Estimates, from a fitted model

The tabulated ML-estimated elastic constant C33 of BaHN is 56 GPa.
Li2Cu3Si (ML-estimated Debye temperature: 280 K)
For V0.2Mo0.8: ML-estimated Debye temperature ≈ 535 kelvin
The ML-estimated lattice constant of TbGaSi [P6/mmm] at room temperature is 3.88 Å.